Surrogate-model predictions

- PtIn2(110)/Pt6Si5(001) stack: estimated r2SCAN+rVV10 work per unit area to separate the interface into two free surfaces 2.44 J/m²
- Ag(111)/LaRh2(110) stack: estimated r2SCAN+rVV10 work per unit area to separate the interface into two free surfaces 2.32 J/m²
- Al(111) on Al-ended Ti3AlC2(0001) (312 MAX structure): estimated r2SCAN+rVV10 (remark: this method has passed no lab check, and failed one on pairs that react) reversible work per unit area to separate the interface into two free surfaces 2.15 J/m²
- Au(100)/AlB2(10-12) stack: estimated r2SCAN+rVV10 work per unit area to separate the interface into two free surfaces 2.74 J/m²